Predictions of a model fitted to DFT for real and hypothetical materials (not calculations)

Calculations on amorphous S$_{0.34}$Sb$_{0.33}$Al$_{0.2}$Se$_{0.13}$ with ML-r²SCAN+D3 (remark: a learned potential made the glass) yield a formation energy per atom of -0.54 eV atom⁻¹. Calculations on GaAs0.25Sb0.75/InAs0.0625P0.9375 on MgS0.625Se0.375(110) with ML-HSE06 + spin-orbit coupling (remark: this method failed a lab check) yield a CBO (InAs$_{0.0625}$P$_{0.9375}$ relative to GaAs$_{0.25}$Sb$_{0.75}$) of -0.27 eV. With ML-r2SCAN, we obtain for the hafnium oxide/crystalline BiTiC$_2$ interface (remark: a learned potential made the glass) a work of separation W$_{sep}$ without relaxation of 1.37 J m-2. Calculations on a neutral missing Cu atom (VCu) in CaCuMn$_2$O$_6$ (space group C2/m) (Cu-rich) with ML-r²SCAN+U yield a formation enthalpy of 3.59 eV. With ML-r2SCAN, we obtain for a neutral missing N atom (VN) in Al$_2$Hf$_3$N$_5$ (space group I4/mmm) (N-rich) a formation enthalpy of 3.39 eV. Calculations on the (130) surface of BaYCuTe3 (space group Cmcm) with ML-RPBE yield a ΔE_O (RPBE) of 1.05 eV. Calculations on a K$_2$SrCdAt$_6$(0001) slab (space group P-3m1) with ML-r²SCAN+rVV10 yield a surface formation energy of 0.11 J m-2. With ML-r2SCAN, we obtain for ScHf$_2$AlC (space group P4/mmm) a predicted energy band gap of 0.00 eV. With ML-r²SCAN on a learned potential's paths, we obtain for Al$_\text{i}$ diffusion in Al$_6$Si$_2$Te$_3$C (space group P312) (ion charge: 2, path: the easiest) a migration energy of 0.72 eV. With ML-r2SCAN, we obtain for Li$_4$SO$_5$ (space group C2/c) a high-frequency dielectric constant of 2.42. With ML-r2SCAN, we obtain for a Ba$_3$Cu$_3$Si$_2$(11-20) slab (space group R-3m) a surface formation energy of 0.60 J m-2. Calculations on Zr on La's site in La3Au3Bi4 (space group I-43d) with ML-HSE06 (remark: further charges may be stable) yield a (1+/0) level relative to the valence band maximum of 0.73 eV. Calculations on H at an interstitial site (H$_\text{i}$) in In$_6$WO$_{12}$ (space group R-3) (in the growth that favours it most) with ML-r²SCAN with HSE06 band edges (remark: further charges may be stable) yield a ΔH$_f$ (E$_F$ = E$_{VBM}$ + E$_g$/2) of -0.37 eV. Calculations on interstitial H in CuAlO2 (space group R-3m) with ML-DD-RSH-CAM (remark: further charges may be stable) yield a (0/1-) level relative to the valence band maximum of 3.00 eV. With an ML model of a dielectric-dependent hybrid + spin-orbit coupling, we obtain for β-AlGaO3/β-Al0.5In0.5GaO3 on β-Al0.25Ga1.75O3(010) (remark: this method failed a lab check) a CBO (β-Al$_{0.5}$In$_{0.5}$GaO$_3$ relative to β-AlGaO$_3$) of -1.26 eV. With ML-r²SCAN+rVV10, we obtain for indium(101) bonded to tungsten disilicide (110) (molybdenum disilicide structure) (remark: this method failed a lab check) a W$_{sep}$ of 1.82 J m-2.